Estimated by a model fitted to DFT

According to ML-estimated HSE06, N on O's site next to P on In's site in bixbyite In2O3 (Ia-3) has a pairing energy (N_O^4+ + P_In^2+ -> (N_O–P_In)^6+, positive means attraction) of -0.78 eV.
According to estimated HSE06, the strontium-manganese pair (SrHf–MnHf) in monoclinic hafnium dioxide (P21/c) has a pairing energy (Mn_Hf^- + Sr_Hf^2- -> (Mn_Hf–Sr_Hf)^3-, positive means attraction) of 0.03 eV.
According to surrogate HSE06, the manganese-carbon pair (Mn_i–C_N) in Si2N2O (disilicon dinitride oxide) (Cmc21) has a pairing energy (neutral defects, positive means attraction) of 2.89 eV.
According to estimated HSE06, the copper-hafnium pair (Cu_i–Hf_Al) in sapphire (aluminium oxide) has a pairing energy (EF at the CBM, positive means attraction) of 1.42 eV.
According to estimated HSE06, the fluorine-cobalt pair (F_i–Co_i) in Si (silicon) has a pairing energy (Co_i^+ + F_i^- -> (Co_i–F_i)^0, positive means attraction) of 0.95 eV.
According to estimated HSE06, the chlorine-scandium pair (Cl_i–Sc_In) in InP (indium(III) phosphide) has a pairing energy (Sc_In^0 + Cl_i^+ -> (Sc_In–Cl_i)^+, positive means attraction) of 0.39 eV.
At the ML-predicted HSE06 level, the potassium-selenium pair (K_i–Se_O) in tetragonal rutile stannic oxide shows a pairing energy (Se_O^0 + K_i^+ -> (Se_O–K_i)^+, positive means attraction) of 0.16 eV.
According to ML-HSE06, La on Ga's site next to Sb on Ga's site in wurtzite GaN (P63mc) has a pairing energy (EF at the VBM, positive means attraction) of -0.12 eV.
At the surrogate HSE06 level, the vacancy-boron pair (VAs–BIn) in CuAu-I ordered In0.5Ga0.5As (P-4m2) (ordered alloy structure) shows a pairing energy (B_In^0 + Va_As^+ -> (B_In–Va_As)^+, positive means attraction) of -0.04 eV.
According to ML-HSE06, Ni on La's site next to interstitial O in hexagonal La2O3 (P-3m1) has a pairing energy (Ni_La^0 + O_i^0 -> (Ni_La–O_i)^0, positive means attraction) of 0.42 eV.
At the ML-estimated HSE06 level, the hydrogen-manganese pair (H_i–Mn_Cu) in Cu2O (dicopper oxide) (Pn-3m) shows a pairing energy (neutral defects, positive means attraction) of 0.88 eV.
According to ML-HSE06, the beryllium-germanium pair (Be_i–Ge_Mo) in 2H-molybdenum(IV) sulfide has a pairing energy (EF at midgap, positive means attraction) of 2.31 eV.
According to surrogate HSE06, the hydrogen-strontium pair (H_i–Sr_C) in cubic diamond (carbon) has a pairing energy (EF at the VBM, positive means attraction) of 1.6 eV.
According to ML-estimated HSE06, the nickel-nitrogen pair (NiGa–NO) in monoclinic gallia has a pairing energy (N_O^0 + Ni_Ga^- -> (N_O–Ni_Ga)^-, positive means attraction) of 0.07 eV.
According to ML-estimated HSE06, the cobalt-molybdenum pair (Co_i–Mo_Al) in AlN (aluminum nitride) has a pairing energy (EF at midgap, positive means attraction) of 0.13 eV.
At the ML-predicted HSE06 level, a vacancy of As next to interstitial Li in zinc-blende GaAs (F-43m) shows a pairing energy (Va_As^- + Li_i^+ -> (Va_As–Li_i)^0, positive means attraction) of 0.77 eV.
According to estimated HSE06, the oxygen-fluorine pair (ON–FN) in cubic boron nitride has a pairing energy (F_N^0 + O_N^- -> (F_N–O_N)^-, positive means attraction) of 2.17 eV.
At the ML-predicted HSE06 level, the silicon-niobium pair (SiO–NbGe) in quartz-type germanium oxide shows a pairing energy (Nb_Ge^+ + Si_O^+ -> (Nb_Ge–Si_O)^2+, positive means attraction) of 0.42 eV.
According to ML-estimated HSE06, the magnesium-aluminum pair (MgSi–AlSi) in HfSiO4 (hafnium orthosilicate) (I41/amd) has a pairing energy (Al_Si^0 + Mg_Si^2+ -> (Al_Si–Mg_Si)^2+, positive means attraction) of 0.6 eV.
At the ML-HSE06 level, the nitrogen-magnesium pair (NSi–MgSi) in 4H-silicon carbide shows a pairing energy (neutral defects, positive means attraction) of 2.6 eV.
According to estimated HSE06, the carbon-tantalum pair (C_i–Ta_Zr) in monoclinic zirconium oxide has a pairing energy (Ta_Zr^0 + C_i^2- + e⁻ -> (Ta_Zr–C_i)^3-, positive means attraction) of 0.59 eV.
At the estimated HSE06 level, the copper-carbon pair (Cu_i–C_i) in ZnO (zinc(II) oxide) shows a pairing energy (C_i^2+ + Cu_i^+ -> (C_i–Cu_i)^3+, positive means attraction) of -0.69 eV.
At the ML-predicted HSE06 level, interstitial N next to interstitial Na in beta-Si3N4 (P63/m) shows a pairing energy (N_i^0 + Na_i^+ -> (N_i–Na_i)^+, positive means attraction) of 0.52 eV.
At the ML-estimated HSE06 level, the tin-oxygen pair (SnGe–OGe) in Ge (germanium) shows a pairing energy (O_Ge^0 + Sn_Ge^0 -> (O_Ge–Sn_Ge)^0, positive means attraction) of 0.65 eV.
According to estimated HSE06, the oxygen-niobium pair (O_i–Nb_W) in 2H-tungsten disulphide has a pairing energy (Nb_W^- + O_i^0 -> (Nb_W–O_i)^-, positive means attraction) of 0.21 eV.
At the ML-estimated HSE06 level, O on Ga's site next to Sn on In's site in InGaZnO4 (P2/m) (an ordered alloy) shows a pairing energy (neutral defects, positive means attraction) of 0.85 eV.